Estimated by a model fitted to DFT

Q: What does ML-predicted r²SCAN+rVV10 give for ZrGe₂(010) on top of TiGa₃(101)?
A: The interface separation energy is 2.7 J/m^2.

Task: estimate the ML-predicted r²SCAN+rVV10 result for NdHg(100) on top of Ta₄AlC₃(0001).
Answer: interface separation energy 3.02 J/m^2

Q: What does ML-predicted r²SCAN+rVV10 give for Pnnm Pd2B(010) on Pm-3m SrTiO3(110) (remark: this method failed a lab check: work of separation)?
A: The interface separation energy is 1.06 J/m^2.

Task: estimate the ML-predicted r²SCAN+rVV10 result for CoB(210) on top of MoN(101̄0).
Answer: interface separation energy 3.44 J/m^2

Task: estimate the ML-predicted r²SCAN+rVV10 result for P63/mmc Mg(0001) on Pm-3m CuAu3(111).
Answer: interface separation energy 2.41 J/m^2

Task: estimate the ML-predicted r²SCAN+rVV10 result for P63/mmc SrIn2P2(0001) on R3m MoS2(0001).
Answer: interface separation energy 0.58 J/m^2

Task: estimate the ML-predicted r²SCAN+rVV10 result for YbIn(111) on top of CaI₂(0001) (remark: this method failed a lab check: work of separation).
Answer: interface separation energy 0.33 J/m^2

Task: estimate the ML-predicted r²SCAN+rVV10 result for Rh(111) on top of LaCuO₂(011̄2) (remark: this method failed a lab check: work of separation).
Answer: interface separation energy 1.65 J/m^2

Task: estimate the ML-predicted r²SCAN+rVV10 result for Be(0001) on MgWO4(010) (wolframite structure) (remark: this method failed a lab check: a work of adhesion's change between two substrates).
Answer: work of interfacial separation per unit area 0.52 J/m^2

Q: What does ML-predicted r²SCAN+rVV10 give for P-6m2 WC(10-10) on R32 Ni3S2(01-12)?
A: The interface separation energy is 3.55 J/m^2.

Task: estimate the ML-predicted r²SCAN+rVV10 result for Rh(111) on top of CoSn₂(110).
Answer: interface separation energy 3.27 J/m^2

Q: What does ML-predicted r²SCAN+rVV10 give for hexagonal Co(101̄0) on top of Nb₄N₅(100)?
A: The interface separation energy is 2.55 J/m^2.

Task: estimate the ML-predicted r²SCAN+rVV10 result for Pd(001) on HfSiO4(100) (zircon structure) (remark: this method failed a lab check: a work of adhesion's change between two substrates).
Answer: work of interfacial separation per unit area 1.08 J/m^2

Task: estimate the ML-predicted r²SCAN+rVV10 result for rhombohedral GeTe(112̄0) on top of InNbO₄(110).
Answer: interface separation energy 0.74 J/m^2

Task: estimate the ML-predicted r²SCAN+rVV10 result for MoC(101̄0) on top of Zr₃O(0001).
Answer: interface separation energy 5.7 J/m^2

Task: estimate the ML-predicted r²SCAN+rVV10 result for CaO(100) on top of Bi₂GeO₅(100).
Answer: interface separation energy 1.16 J/m^2